Neither calculated nor measured, every value below is a machine-learned model's estimate of what the named method would find. Some random noise has been added.

The predicted minimum segregation energy (interface minus semiconductor interior, at the most favourable site) for the N-on-Si substitution at an interface site in the amorphous TiO2/Si(001) stack (remark: an idealized interface; a learned potential made the glass), using ML-r2SCAN, is -1.5 eV.
We report the ML-HSE06 pairwise binding energy for a single F atom replacing Si in the first coordination shell of substitutional N on the Si site in SiGe, ordered as zinc blende (the real alloy is random) (remark: all defects neutral) as 1.1 eV.
ML-r2SCAN | an interface holding F at an areal density of 9.8 nm^-2 between Ta(110) and molybdenum disilicide-type MoSi2(001) (remark: not checked against measurements) | film-substrate work of separation (including relaxation, with the impurity remaining on the surface where it is more stable) | 0.22 J/m2
The ML-r2SCAN+rVV10 value of the work of separation after relaxation for a film of TiN(001) on Si2N2O(110) (sinoite structure) with 2.4 atoms of O per square nanometre at the interface (remark: this method failed its lab check) is 1.5 J/m².
The ML-HSE06 prediction for the defect-pair binding energy (all species neutral, positive for attraction) of an adsorbed B atom adjacent to C occupying one S site in monolayer WS2 is 3.7 eV.
The ML-HSE06 number for the defect-defect binding energy of the La_Si substitutional defect next to substitutional In on the Ge site in SiGe, ordered as zinc blende (the real alloy is random) (remark: all defects neutral) is 0.6 eV.
The entry for O occupying one F site paired with Au at a site normally held by Ca at nearest-neighbour distance in fluorite CaF2 records the ML-HSE06 pair stabilization energy (energy saved by combining two neutral defects into a neutral complex) as 2.4 eV.
When a vacancy decorated with three Sb and one N on adjacent substitutional sites in Ge (Fd-3m) is treated with ML-HSE06, the total binding energy (fully separated minus clustered, neutral charge states throughout) is 6.3 eV.
This section concerns the CuAu(101)/Zr-ended ZrB2(0001) (aluminium diboride structure) boundary decorated with 3.8 atoms/nm² of F (remark: this method has passed no lab check, and failed one on pairs that react), whose interfacial work of separation in ML-r2SCAN+rVV10 is about 2.18 J/m².
For an interstitial Ta atom at the interface of NbAl3 on Si(001) (remark: an idealized interface), the segregation energy (dopant energy at the best interface site minus that inside the semiconductor) expected from ML-r2SCAN is -2.63 eV.
Based on ML-r2SCAN, the relaxed film-substrate work of separation for Mo(110) on Mo2N(001) (anti-anatase structure) with 6.5 atoms of Zr per square nanometre where the two meet (remark: not checked against measurements) is estimated at 2.6 J/m2.
The short answer is that the ML-HSE06 defect-defect binding energy for a defect pair in Ge with a single Au interstitial next to interstitial Mo (remark: all defects neutral) is about 1.17 eV.
